This document contains no calculations or measurements, only machine-learned estimates of what each named method would give. Some random noise has been added.

Density functional theory with ML-r2SCAN meta-GGA puts the interface segregation energy for an interstitial cobalt atom located at the Si (111)/Rh2Si (Co2Si type) boundary (remark: an idealized interface) at -2.89 eV.
Checked the ML-r2SCAN meta-GGA bulk-to-interface transfer energy (dopant energy at the best interface site minus that in the semiconductor) for an interface between Cr and Si (001) containing substitutional boron (remark: an idealized interface) and got -0.6 eV.
At the ML-r2SCAN meta-GGA level, the interfacial segregation energy for the Sc_i defect at the interface between Os and Si (110) (remark: an idealized interface) is about -2.8 eV.
We report the ML-r2SCAN meta-GGA interfacial segregation energy (energy at the preferred interface site, taking the semiconductor interior as zero) for the palladium interstitial at the interface between YPb2 and SiGe (110) (remark: an idealized interface) as -2.19 eV.
Using ML-r2SCAN meta-GGA, we find that the interfacial segregation energy for the beryllium-on-Si substitution at the interface that Si (001) forms with AuAl2 (remark: an idealized interface) is -1.5 eV.
The table lists the ML-r2SCAN meta-GGA dopant segregation energy (best interface site relative to the semiconductor interior, negative if the interface is preferred) for an interstitial copper atom at the plane of contact between Zr2Rh (relaxed from COD 1524522) and Ge (111) (remark: an idealized interface) as -1.77 eV.
Turning to the aluminum-on-Si substitution at the interface that SiGe (001) forms with a-Al0.9Mg0.1O1.45 (remark: an idealized interface; a learned potential made the glass), the ML-r2SCAN meta-GGA best-site segregation energy amounts to about -0.8 eV.
With the ML-r2SCAN meta-GGA functional, the best-site segregation energy for a-La0.6Al0.4O1.5 on Ge (001) with one ruthenium atom in an interstitial position at the interface (remark: an idealized interface; a learned potential made the glass) works out to -0.3 eV.
Note on MoN on Si (110) with the iron interstitial at the interface (remark: an idealized interface): best-site segregation energy (interface minus semiconductor interior) with ML-r2SCAN meta-GGA is -1.1 eV.
System: one titanium atom in an interstitial position placed at the Cd-on-Si (001) interface (remark: an idealized interface); functional: ML-r2SCAN meta-GGA; solute segregation energy (energy with the dopant at its preferred interface site less that with it in the semiconductor): -1.09 eV.
In this work, the interface segregation energy (referenced to the dopant inside the semiconductor, negative if the best interface site attracts it) for carbon substituting for Si in the interfacial region of Y5Ge3/Si (001) (remark: an idealized interface) at the ML-r2SCAN meta-GGA level is about -0.8 eV.
As for the manganese interstitial at the interface between RhGa and Si (001) (remark: an idealized interface), the interface segregation energy (referenced to the dopant inside the semiconductor, negative if the best interface site attracts it) with ML-r2SCAN meta-GGA comes out at -1.78 eV.
Estimated interfacial dopant segregation energy for Nb3Rh (relaxed from COD 1538197) on Si (110) with an interstitial sodium atom at the interface (remark: an idealized interface) (ML-r2SCAN meta-GGA): -1.13 eV.
If ML-r2SCAN meta-GGA is used for Ru (hcp) on Ge (110) with one indium atom in place of a host Ge atom at the interface (remark: an idealized interface), the resulting interface segregation energy (lowest-energy interface site minus semiconductor bulk site) is -0.7 eV.
Applied to magnesium occupying one Si site where YIr (relaxed from COD 1523282) meets Si (001) (remark: an idealized interface), ML-r2SCAN meta-GGA gives the bulk-to-interface transfer energy (dopant energy at the best interface site minus that in the semiconductor) as -3.14 eV.
Next is the nitrogen interstitial where a-TaYO4 meets Si (001) (remark: an idealized interface; a learned potential made the glass), where ML-r2SCAN meta-GGA puts the interface segregation energy (lowest-energy interface site minus semiconductor bulk site) at -1.3 eV.
Note on substitutional arsenic on the Si site at the SiGe (001) face beneath a layer of CaGe (remark: an idealized interface): segregation energy (best interface site versus semiconductor bulk, negative values favour pile-up) with ML-r2SCAN meta-GGA is -0.7 eV.
With ML-r2SCAN meta-GGA, the segregation energy (energy change on moving the dopant from inside the semiconductor to its most stable interface site) for Pb on Si (110) with palladium at an interstitial site at the interface (remark: an idealized interface) is -1.9 eV.
